According to ML-r2SCAN+rVV10, amorphous N oxynitride with 37% N (remark: a learned potential made the glass) has a Young's modulus of 38.8 GPa.
At the ML-r2SCAN+rVV10 level, TiN(001) on ZrO2(101) (tetragonal zirconia structure) (remark: this method failed a lab check) shows a work of separation of 1.45 J/m².
At the ML-r2SCAN+rVV10 level, ZrSnSi2Se6 [R3] (remark: without LO-TO splitting) shows a top optical phonon of 501 cm⁻¹.
According to ML-HSE, As on Ge's site in GeSi7 [P-43m] (remark: further charges may be stable) has a transition level above valence band (+1/0) of 0.93 eV.
According to ML-r2SCAN+rVV10 with HSE06 band edges, the Ti2CCl2/1L GeSe junction (remark: this method failed a lab check) has an electron barrier of 1.42 eV.
At the ML-r²SCAN level, P2O5-In2O3-ZnO glass (26.4 mol% In2O3 and 18.2 mol% ZnO, balance P2O5) (remark: a learned potential made the glass) shows a static dielectric constant of 7.49.
According to ML-r²SCAN, Cs3VO2(SO4)2 [P2/c] has a static permittivity of 6.27.
At the ML-HSE level, Na6UTe4O18 [P-1] shows a predicted band gap of 3.69 eV.